Values estimated by a neural network for real and hypothetical materials (not simulated directly).

1. CuAs6IrPbO13 (Cc): ML-r²SCAN+U shifted to the HSE06 gap photon energy hν at the 10 per micron onset of direct absorption 3.56 eV
2. Hf2Pd2Au2LaGa (P-4m2, no. 115): ML-r2SCAN ε2^inter(1.5 eV) 21.7